Properties predicted by machine learning for known or invented materials (not first-principles results):

We ran ML-r²SCAN+rVV10 on germanium-tellurium-selenium glass (30 at.% Ge, 35 at.% Te and 35 at.% Se) (remark: a learned potential made the glass) and found that its CN_avg is 3.